Estimates from a network trained on simulations for real and hypothetical materials

We ran ML-r2SCAN+rVV10 on Amm2 KNbO3(100) on Fd-3m Si(110) (remark: this method failed a lab check) and found that its ideal work of separation (W_sep) is 1.05 J/m^2.